Estimates, from a fitted model

# ML-estimated polycrystalline Young's modulus [GPa]
WNiNb | 290
Y2V2Si2N | 210
In0.82Yb1.18Si2O7 | 190
tetragonal Ru2B (space group #140) | 320
B4.0109Zn0.2111C | 390
FeCCo2 | 190
InB2Mo5 | 300
B0.57C0.43N0.67 | 525
LiCo0.92Ca0.08PO4 | 120
cubic Fe0.05Mn0.95 (space group #217) | 180
SiP2Mo5 | 320
GaZr3N | 230
Ag2Ga | 90
hexagonal Zr0.3Nb0.7B2 (space group #191) | 541
Ta0.9Nb2.1Au2 | 190
Ti0.71V0.29N | 420